{"formula": "Ti2O(PO4)2", "sg": "P-1", "case": "(010) surface, from the bulk band edges", "xc": "ML-hybrid DFT (HSE06)", "ionization energy [eV]": 10.21}
{"formula": "Be35NbO36", "sg": "P1, #1", "xc": "ML-r2SCANh", "remark": "without LO-TO splitting", "top optical phonon [cm-1]": 1078}